Cu host with I solute at T = 750 K / ML-r2SCAN / free energy of segregation to grain boundaries: -1.27 eV
Rh host with S solute at T = 450 K / ML-r2SCAN / free energy of segregation to grain boundaries: -1.60 eV